Machine-learning estimates, not calculations

{"compound": "film of cubic RbF(100) on rhombohedral TlErS₂(0001)", "method": "ML-r²SCAN+rVV10", "work of separation [J/m²]": 0.16}
{"compound": "film of anti-ThCr2Si2-type Gd₂BiO₂(001) on sodalite-type Ca₄Al₆O₁₃(100)", "method": "ML-r²SCAN+rVV10", "remark": "this method failed a lab check: work of separation", "work of separation [J/m²]": 1.91}
{"compound": "film of rhombohedral SrCN₂(011̄2) on orthorhombic Pb₂OClF(010)", "method": "ML-r²SCAN+rVV10", "work of separation [J/m²]": 0.39}
{"compound": "La(001)/Mo₂B(101) interface", "method": "ML-r²SCAN+rVV10", "remark": "this method has passed no lab check, and failed one on pairs that react", "work of separation [J/m²]": 3.23}